Ca3Y3ThTe8 in Cmmm was studied in ML-r²SCAN+rVV10, where its imaginary part of the dielectric constant due to interband transitions at 3 eV equals 3.25.

Within ML-HSE06, Li2ZnBS3Br in Pmn21 is found to have a predicted minimum direct energy gap of 4.47 eV.